These calculated values have been blurred a little, so none is exact.

For the cubic HfO2(111)/Rb2TeCl6(111) interface, the approximate r2SCAN+rVV10 ideal work of separation is about 0.17 J/m2.
According to approximate r2SCAN, the interfacial segregation energy relative to bulk In0.5Ga0.5As for an interfacial Ge impurity occupying the Al, Ga or In site in the In0.5Al0.5As-on-In0.5Ga0.5As(001) heterostructure (1.44×10¹⁴/cm²) equals about 0.11 eV.
At the approximate r2SCAN level, the energy barrier for migration within the (0 0 1) plane for diffusion of interstitial bromine in bulk 2H-tungsten disulfide (P63/mmc, 1- charge state) (remark: r2SCAN's barrier changed by -0.40 eV from the smaller supercell to the larger, so it may not be converged in the cell's size) is 1.14 eV.
We report the approximate HSE06 association energy (> 0 is attractive) for neutral defects for Nb on Hf's site next to Sc on Hf's site in monoclinic HfO2 (P21/c) as about 2.8 eV.
Turning to Sr3GaN3(0001) deposited on HfS2(0001), the approximate r2SCAN+rVV10 with HSE06 band edges ΔE_c (film relative to the substrate) amounts to about 0.37 eV.
Approximate r2SCAN | selenium occupying the arsenic site at the boundary between the Al0.25Ga0.75As layer and the underlying GaAs(001) (0.78×10¹⁴/cm²) | interfacial segregation energy relative to bulk GaAs | -0.02 eV
The entry for Sb in a void on the film side of the a-Ti0.50Si0.50/Si interface (sample 10, site 2, coordinated by 2 Ti and 7 Si) records the approximate r2SCAN (VASP, relaxed, spin orbit: False) segregation energy with respect to a bulk site as about -0.39 eV.
In the approximate r2SCAN (Ansatz, on VASP's structure) description of As for Si in plane 4 (site 1, with 4 Si as neighbours) at a contact of amorphous Ti0.50Si0.50 on Si, sample 3, the change in electron Schottky barrier height is -0.31 eV.
The energy barrier for three-dimensional migration obtained with approximate r2SCAN for Cl migration by the interstitial mechanism in TiO2 (P42/mnm, rutile, charge -1) (remark: r2SCAN's barrier changed by +0.42 eV from the smaller supercell to the larger, so it may not be converged in the cell's size; In r2SCAN another form that isn't compact lies up to 0.5 eV below the one that the barrier counts from) is 1.76 eV.
The approximate r2SCAN functional places the interfacial segregation energy relative to bulk Si0.75Ge0.25 for an interstitial sodium impurity at the film-substrate interface of Si0.75Ge0.25 on Si(001) (0.84×10¹⁴/cm²) (remark: the alloy is an ordered stand-in) at 0.02 eV.
[approximate HSE06] The (1-/2-) double acceptor level above the valence band for the complex formed by carbon at a substitutional site and nitrogen at a substitutional site in germanium-I is 0.44 eV.
Approximate r2SCAN | the chromium–vacancy pair moving on the nickel sublattice in fcc nickel (Fm-3m) | highest transition state energy for dopant hopping | 0.24 eV
Within approximate r2SCAN, the energy barrier for three-dimensional migration for the nitrogen–vacancy pair moving on the carbon sublattice in 3C-silicon carbide (F-43m, 2+ charge state, unpaired electrons: 1) comes to 4.8 eV.
What does approximate r2SCAN give for the energy barrier for three-dimensional migration of Ca migration by the interstitial mechanism in C (Fd-3m, diamond-cubic, charge +2, unpaired electrons: 2) (remark: In r2SCAN a form with the displaced host atom further from the guest, or the host further rearranged, lies up to 0.6 eV below the lowest compact form; If the spin changes on the way, to 0 unpaired electrons, the barrier in r2SCAN could be as low as 2.29 eV, or lower if opposite spins part; If the spin changes on the way, to 0 unpaired electrons, the barrier in HSE06 could be as low as 2.50 eV, or lower if opposite spins part)? 2.59 eV.
At the approximate r2SCAN+rVV10 with HSE06 band edges level, the φ_Bn for Ag(001) on Y2Si2O7(110) (thortveitite structure) is 2.72 eV.
With approximate HSE06, the association energy (> 0 is attractive) for neutral defects for the complex formed by beryllium substituting for silicon and beryllium substituting for silicon in 4H-silicon carbide (P63mc) (remark: Be_Si–Be_Si(0) may not be converged; Be_Si–Be_Si can rearrange into a lower defect) is -0.01 eV.
For the association energy (> 0 is attractive) for neutral defects of the complex formed by manganese substituting for gallium and a gallium vacancy in wurtzite gallium nitride (P63mc), approximate HSE06 yields about 0.70 eV.
Based on approximate PBE0, the (3+/2+) triple donor level above the valence band for the complex formed by nitrogen substituting for oxygen and interstitial copper in α-aluminum oxide is estimated at 1.2 eV.
